Machine-learning estimates, not calculations

| compound | space group | system | theory | E_b (neutral defects, energy released on pairing) [eV] |
|---|---|---|---|---|
| monoclinic HfO2 | P2_1/c, No. 14 | complex of O-site I and Hf-site In | surrogate HSE | 5.57 |